# Neural-network predictions for possibly hypothetical materials (not calculations)

We ran ML-r2SCAN on AsBi₃Na₆S₁₂ [Cmmm] and found that its high-frequency dielectric constant is 6.89.
We ran ML-r2SCAN+U on B₂CrDyO₆ [R3̄] and found that its shear modulus G is 78 GPa.
When magnesium diselenite [C2/c] is calculated with ML-r2SCAN (remark: without LO-TO splitting), the top zone-centre optical mode is 894 1/cm.
When O_F in BaF₂O₅SiW [P2₁/c] is calculated with ML-DD-RSH-CAM (remark: further charges may be stable), the (+/0) level relative to the valence band maximum is 2.64 eV.